X1-LSO by ML-r2SCAN+rVV10 => G 66 GPa
HfSnS3 in I4_1md, tetragonal, temperature: 300 by ML-r2SCAN+rVV10 => r2SCAN-BTE orientationally averaged lattice thermal conductivity at 300 K in the isotopically pure limit 1.45 W/m·K
a-Sr0.7Si0.3O0.95N0.24/GaN by ML-r2SCAN with hybrid band edges (remark: a learned potential made the glass; this method failed a lab check) => conduction-edge offset (Sr0.7Si0.3O0.95N0.24 minus GaN) 1.33 eV
CeGe8Si3S24 in P1, triclinic by ML-r2SCAN+rVV10 => formation enthalpy -0.57 eV per atom
Nb21S8 (100) (I4/m) on top of C (111) (Fd-3m) by ML-r2SCAN+rVV10 (remark: this method failed a lab check) => ideal work of separation 5.24 J/m²
β-AlxIn1−xGaO3 (x = 0.5)–β-Al0.25In0.5Ga1.25O3 heterointerface on a (−201) β-Ga2O3 substrate by an ML model of a dielectric-dependent hybrid + SOC (remark: this method failed a lab check) => conduction-band edge of β-Al0.25In0.5Ga1.25O3 above that of β-Al0.5In0.5GaO3 -0.14 eV
SrBe2N2 in I4/mcm, tetragonal, Ag substitutional on Sr (Ag_Sr) by ML-HSE06 (remark: further charges may be stable) => ε(+/0) − E_v 0.23 eV
La2Zn4IrAg in Amm2, orthorhombic by ML-r2SCAN => incompressibility 78 GPa
Ca2TiO4 in Pnma, orthorhombic, La substitutional on Ca (La_Ca) by ML-HSE06 (remark: further charges may be stable) => ε(+/0) − E_v 4.79 eV
K2Ba(CO3)2 (0001) in R-3m, rhombohedral, from the bulk band edges by ML-r2SCAN => ionization potential (IP) 3.98 eV
Ba12FeNi3S20 in Pm, monoclinic by ML-r2SCAN+rVV10 => m_e* 6.3 m0
Ru2VIn in R3m, rhombohedral by ML-r2SCAN (remark: without LO-TO splitting) => ω_max(Γ) 262 cm^-1
In2TiO5 (indium titanate) in Pnma, orthorhombic, Nb substitutional on Ti (Nb_Ti) by ML-HSE06 (remark: further charges may be stable) => ε(+/0) − E_v 3.68 eV
CaGeAs2 (101) in I-42d, tetragonal, from the bulk band edges by ML-HSE06 => ionization potential (IP) 3.73 eV
LaScO3–LaGaO3 heterointerface on a (001) KTaO3 substrate by an ML model of a dielectric-dependent hybrid + SOC (remark: this method failed a lab check) => valence-band edge of LaScO3 above that of LaGaO3 0.00 eV
melt-quenched amorphous W0.4N0.6 by ML-r2SCAN (remark: a learned potential made the glass) => E_form -0.31 eV per atom